These calculated values have been blurred a little, so none is exact.

Method: approximate DFT-HSE06; property: binding energy (positive if they attract) (between neutral defects); structure: the Al_Zn-Li_Zn associate in InGaZnO4 (P2/m, an ordered alloy); value: about 2.97 eV.
With exchange and correlation described by approximate DFT-HSE06, the binding energy (positive if they attract) (between neutral defects) for a vacancy of Te next to a vacancy of Te in zinc-blende CdTe (F-43m) is about 0.11 eV.
We consider the Mo_In-Zr_In associate in c-In2O3, for which the approximate DFT-HSE06 binding energy (positive if they attract) (between neutral defects) is -0.2 eV.
If approximate DFT-HSE06 is used for the N_Te-H_i associate in zinc-blende ZnTe, the resulting binding energy (positive if they attract) (between neutral defects) is 3.7 eV.
Next is the Ge_Ga-V_Ga associate in β-Ga2O3 (C2/m) (remark: v_Ga can rearrange into a lower defect), where approximate DFT-HSE06 puts the binding energy (positive if they attract) (between neutral defects) at about 3.7 eV.
Using approximate DFT-HSE06, we find that the binding energy (positive if they attract) (between neutral defects) for C on Al's site next to Mg on Al's site in α-Al2O3 (R-3c) is 4.99 eV.
